Surrogate-model predictions

We ran ML-predicted r²SCAN+rVV10 on TiSi(110) on top of Na2S5(011) (remark: this method failed a lab check: work of separation) and found that its work of separation is 1.7 J m⁻². We ran ML-predicted r²SCAN+rVV10 on K(100) on top of Mo(110) and found that its work of separation is 1 J m⁻². When NbSb2(20-1) on top of ZrRu(100) is calculated with ML-predicted r²SCAN+rVV10, the work of separation is 3 J m⁻². We ran ML-predicted r²SCAN+rVV10 on Ti(0001) on top of V3Si(111) and found that its work of separation is 4.4 J m⁻². We ran ML-predicted r²SCAN+rVV10 on YCo5(10-10) on top of Pd3Sn(111) and found that its work of separation is 3 J m⁻². When cubic GaN(111)A on top of CdCl2(0001) is calculated with ML-predicted r²SCAN+rVV10, the work of separation is 0.7 J m⁻². When Ni2Si(210) with a CuPd(110) overlayer is calculated with ML-predicted r²SCAN+rVV10 (remark: this method has passed no lab check, and failed one on pairs that react), the work of separation is 3.8 J m⁻². We ran ML-predicted r²SCAN+rVV10 on TmIn3(100) on top of Be(0001) and found that its work of separation is 2.2 J m⁻². When Fd-3m YNi2(111) on I4/mcm V5Si3(110) is calculated with ML-predicted r²SCAN+rVV10, the work of separation is 3.9 J m⁻². When Zr(0001) on top of CuGaS2(101) is calculated with ML-predicted r²SCAN+rVV10 (remark: this method failed a lab check: work of separation), the work of separation is 2.6 J m⁻². When LiPb(10-11) on top of InI(010) is calculated with ML-predicted r²SCAN+rVV10 (remark: this method failed a lab check: work of separation), the work of separation is 0.5 J m⁻². When Ru2Si(001) on top of Nb3Ge(100) is calculated with ML-predicted r²SCAN+rVV10, the work of separation is 4.6 J m⁻². We ran ML-predicted r²SCAN+rVV10 on MnPd(110) on top of Pd(111) and found that its work of separation is 3.9 J m⁻². When ZrSi2(001) on top of NaMgF3(001) is calculated with ML-predicted r²SCAN+rVV10 (remark: this method failed a lab check: work of separation), the work of separation is 0.6 J m⁻². We ran ML-predicted r²SCAN+rVV10 on Bi2O2Te(103) on top of Sr2Ta2O7(010) and found that its work of separation is 0.6 J m⁻². When Ti6Ge5(010) on top of Pt(110) is calculated with ML-predicted r²SCAN+rVV10, the work of separation is 5 J m⁻². We ran ML-predicted r²SCAN+rVV10 on Re(10-11) on top of ErMg(110) and found that its work of separation is 3.7 J m⁻². When ThNi2(10-11) on top of Sc2C(01-11) is calculated with ML-predicted r²SCAN+rVV10, the work of separation is 2.4 J m⁻². When SrHg(111) on top of NbSi2(0001) is calculated with ML-predicted r²SCAN+rVV10, the work of separation is 1.8 J m⁻². When PtTe2(0001) on top of PdSi(011) is calculated with ML-predicted r²SCAN+rVV10, the work of separation is 1 J m⁻². When TaNi2(001) on top of ZnGa2Te4(001) is calculated with ML-predicted r²SCAN+rVV10 (remark: this method failed a lab check: work of separation), the work of separation is 2.3 J m⁻². We ran ML-predicted r²SCAN+rVV10 on Pm-3m CoAl(110) on P63/mmc Hf2S(0001) and found that its work of separation is 4.2 J m⁻².